Rough figures, taken from calculations and perturbed at random.

The migration barrier E_m in the [0 1 0] direction obtained with approximate r²SCAN for vacancy-assisted diffusion of substitutional La on Al sites in alumina (Al2O3) (C2/m, θ-phase, triply negative) (remark: The r2SCAN search in the smaller supercell gave a path whose top lies 0.3 eV above this path's highest saddle in that same cell) is about 2.9 eV.
Going by approximate r²SCAN, the migration barrier in all three dimensions for N interstitial migration in gallium phosphide (GaP) (F-43m, zinc-blende, net charge 0, unpaired electrons: 1) should be 1.33 eV.
Approximate HSE | vacancy-assisted diffusion of substitutional B on In sites in indium oxide (In2O3) (Ia-3, bixbyite, triply negative) | migration barrier in all three dimensions | 2.45 eV
For Co interstitial migration in gallium phosphide (GaP) (F-43m, zinc-blende, net charge 0, unpaired electrons: 1) (remark: The search reached its limit of time before it had tried every likely hop, so a lower path is likelier than usual), the migration barrier in all three dimensions at the approximate r²SCAN level of theory is about 0.52 eV.
Result for Ni interstitial migration in zinc sulfide (ZnS) (F-43m, zinc-blende, singly positive, unpaired electrons: 1) (remark: The lowest form's or the saddle's largest moves, in the smaller cell and then in HSE06, add up to over 0.8 Å, so HSE06's value is less sure), approximate r²SCAN level, migration barrier in all three dimensions: about 0.5 eV.
For the migration barrier in all three dimensions for N migration by the interstitial mechanism in ZrO2 (P42/nmc, tetragonal, charge +3) (remark: The lowest form's or the saddle's largest moves, in the smaller cell and then in HSE06, add up to over 0.8 Å, so HSE06's value is less sure), the approximate r²SCAN value is 1.09 eV.
If you need the migration barrier E_m in the [0 0 1] direction for In interstitial migration in disilicon dinitride oxide (Si2N2O) (Cmc21, orthorhombic, singly positive), approximate r²SCAN gives about 0.9 eV.
The migration barrier E_m in the [0 0 1] direction for Br interstitial migration in germanium dioxide (GeO2) (P3121, α-quartz, singly negative), according to approximate HSE, is about 0.02 eV.
